Estimated by a model fitted to DFT

theta-aluminium oxide, complex of a N-for-O substitution and a Na-for-Al substitution by ML-predicted HSE06 → binding energy E$_b$ for (N$_{\mathrm{O}}$-Na$_{\mathrm{Al}}$) (q = +1) formed from N$_{\mathrm{O}}$ (q = +1) + Na$_{\mathrm{Al}}$ (q = 0) (> 0 is attractive) 2.91 eV
β-trisilicon tetranitride, complex of a C-for-Si substitution and a Fe-for-Si substitution by surrogate HSE06 → binding energy E$_b$ for (C$_{\mathrm{Si}}$-Fe$_{\mathrm{Si}}$) (q = +1) formed from C$_{\mathrm{Si}}$ (q = +1) + Fe$_{\mathrm{Si}}$ (q = 0) (> 0 is attractive) 0.75 eV